At the ML-r²SCAN+U and HSE06 level, monoclinic MnB2O4 (No. 14) shows a high-frequency dielectric constant of 3.19. At the ML-r2SCAN meta-GGA level, a dilute Sb solute in fcc Cu shows a ΔH_sol (elemental solute reference) of 0.85 eV. At the ML-r²SCAN with HSE06's shift level, amorphous B64Ca36 oxynitride with 19% N (remark: a learned potential made the glass; this method failed a lab check) shows a predicted Tauc band gap of 5.46 eV. At the ML-HSE06 + SOC level, InGaAs (In fraction 0.4375)/In0.0625Ga0.9375As0.875P0.125 on GaAs(001) (remark: this method failed a lab check) shows a conduction band offset (second layer relative to the first layer) of 0.33 eV. According to ML-HSE06 hybrid DFT, monoclinic MgV2O6 (No. 15) (remark: without LO-TO splitting) has an ω_max(Γ) of 1038 cm^-1. At the ML-r²SCAN with hybrid band edges level, Si3Ge with an a-Nb0.6Sr0.4O1.9 overlayer (remark: a learned potential made the glass; this method failed a lab check) shows a conduction-band offset ΔEc (insulator relative to the semiconductor) of 0.95 eV. According to ML-r2SCAN meta-GGA, Sc3HfNi8 (R3m) has a plasma energy of 2.91 eV. According to ML-r2SCAN meta-GGA, the trigonal Lu2SiHg12Te3S10 (01-12) surface (No. 156) has an energy of adsorption of CO (r²SCAN meta-GGA) of -0.57 eV.